{"formula": "cubic Al9Si3Ni3Ge3N19", "sg": "Pm-3", "xc": "ML-DFT (r2SCAN)", "hole mass [m0]": 3.6}
{"formula": "rhombohedral Rb4Ce2InGeAs4O13", "sg": "R3", "xc": "ML-DFT (r2SCAN)", "hole mass [m0]": 9.5}
{"formula": "orthorhombic Zr2Ni2AlBi", "sg": "Imm2", "xc": "ML-DFT (r2SCAN)", "hole mass [m0]": 1.28}
{"formula": "monoclinic CsK2TlBr4", "sg": "P2/m", "xc": "ML-r2SCAN+rVV10", "hole mass [m0]": 3.3}